# ML estimates for materials that may not exist

When vanadium vacancy diffusion in O4 P1 V3 (space group P-3m1, trigonal) (ion charge: 1, path: the easiest) is calculated with ML-r2SCAN on a learned potential's paths, the E_mig is 1.56 eV.

When amorphous Nb2O5-HfO2 (molar ratio 66.7:33.3) is calculated with ML-r2SCAN+rVV10 (remark: a learned potential made the glass), the mass density (ρ) is 4.99 g/cm³.

When Hf1 O4 Zn2(100) surface (space group I-42m, tetragonal) (from the bulk band edges) is calculated with ML-HSE, the IP is 7.73 eV.

We ran ML-r²SCAN on the (210) surface of Li6WN4 (space group P42/nmc) and found that its surface formation energy is 1.10 J/m².

We ran ML-r2SCAN with HSE06 band edges on SrSi in contact with Ge (111) (remark: this method failed a lab check) and found that its n-type barrier height is 0.59 eV.

When the junction between KNbO3 and BiGaO3, (001) orientation, at the in-plane lattice constant of LSAT is calculated with an ML model of a dielectric-dependent hybrid + SOC (remark: this method failed a lab check), the CBO (BiGaO3 − KNbO3) is 1.25 eV.

When Ru2Si in contact with ZnO (000-1) is calculated with ML-r2SCAN with HSE06 band edges (remark: this method failed a lab check), the n-type barrier height is -0.12 eV.

We ran ML-r²SCAN on Ca as a dilute alloying solute in A15 tungsten and found that its solution energy referenced to the solute's elemental chemical potential is 4.30 eV.

When Ag4 Ge1 Te3(22-1) surface (space group Cc, monoclinic) is calculated with ML-r2SCAN+rVV10, the IP is 5.07 eV.

When I41md NbP (101)/F-43m SiC (110) is calculated with ML-r2SCAN+rVV10 (remark: this method failed a lab check), the ideal work of separation (W_sep) is 3.02 J/m².

We ran ML-r²SCAN on Nb5 P4 Ru4 (space group I4/m, tetragonal) and found that its intrinsic resistivity at 300 K is 96 uOhm cm.

We ran ML-r2SCAN+U on Li2 Mo1 O13 Ti1 V3 (space group P4/n, tetragonal) and found that its effective hole mass is 15.3 m0.

When Cl6 Cs2 Sb1 Tl1 (space group Fm-3m, cubic) is calculated with ML-r2SCAN+rVV10, the G-modulus is 8.1 GPa.

When a neutral Sb vacancy defect in P1 Sb7 Se12 (space group C2/m, monoclinic) (Sb-rich chemical potentials) is calculated with ML-r2SCAN+rVV10, the ΔE_f is 1.35 eV.

When the Pd (001)/N-terminated Ta2N (−12−11) (ε-Fe2N type) interface is calculated with ML-r2SCAN+rVV10 (remark: this method failed a lab check), the separation work is 4.04 J/m².

We ran ML-r2SCAN+rVV10 on amorphous Sb58S34As8 (remark: a learned potential made the glass) and found that its Young's modulus E is 26.4 GPa.

We ran ML-HSE on O replacing Cd in As1 Cd1 P1 Sn1 (space group I212121, orthorhombic) (remark: further charges may be stable) and found that its (1-/0) level relative to the valence band maximum is 0.63 eV.

We ran ML-r2SCAN+rVV10 on the Ga (010)/ML MoSSe (Se side down) contact and found that its ideal work of separation (unrelaxed) is 0.38 J/m².

We ran an ML model of the study of adsorption in HSE06 (starting from r2SCAN+rVV10's structures) on the (101) surface of Zr4AlSn (space group I422) and found that its E_ads of CO (HSE06) is -3.26 eV.

When amorphous Hf0.6B0.4O1.08N0.48 is calculated with ML-r2SCAN+rVV10 (remark: a learned potential made the glass), the mass density (ρ) is 7.41 g/cm³.

We ran ML-r²SCAN on a neutral Rh vacancy in MgRhIrS4 (space group Imma) (Rh-rich) and found that its ΔE_f is 3.42 eV.

We ran ML-r2SCAN+rVV10 on La6CSe3S2 (space group P4) and found that its estimated energy band gap is 0.00 eV.

We ran ML-r2SCAN+rVV10 with HSE06 band edges on the Zr (0001)/CaF2 (111) (fluorite type) interface and found that its n-type barrier height is 2.54 eV.

We ran ML-r2SCAN+rVV10 on Cl2 N1 Sb2 (space group R-3m, rhombohedral) and found that its enthalpy of formation is -0.42 eV per atom.

When Al replacing Ge in Cu2 Ge1 S1 Te3 Zn1 (space group Cm, monoclinic) (in the growth environment that most promotes this defect) is calculated with ML-r2SCAN+rVV10 with HSE06 band edges (remark: further charges may be stable), the formation energy for E_F in the middle of the band gap is 0.50 eV.

When the Ag(Ba) alloy at 650 K is calculated with ML-r²SCAN, the grain-boundary segregation free energy ΔG_seg is -1.34 eV.

We ran ML-r2SCAN with HSE06 band edges on Cr on Be's site in BeCN2 (space group I-4m2) (remark: further charges may be stable) and found that its (0/1+) level relative to the valence band maximum is 1.62 eV.

When Os(0001) on B2O3(01−11) (trigonal boria structure) is calculated with ML-r2SCAN+rVV10 (remark: this method failed a lab check), the separation work is 0.54 J/m².

When Cd27 Se4 Te23 (space group F-43m, cubic) is calculated with ML-r2SCAN+rVV10 (remark: without LO-TO splitting), the highest-frequency Γ mode without LO–TO splitting is 179 cm-1.

When Al1 Co4 Sc3 (space group Pmmm, orthorhombic) is calculated with ML-r²SCAN, the G-modulus is 75 GPa.

We ran ML-r²SCAN on Hf4 K20 Mn5 Nb6 Te40 (space group P-1, triclinic) (remark: without LO-TO splitting) and found that its highest-frequency Γ mode without LO–TO splitting is 257 cm-1.

We ran ML-r²SCAN on Ca3Y deposited on a-Al2O3 (remark: a learned potential made the glass) and found that its work of separation W_sep without relaxation is 3.16 J/m².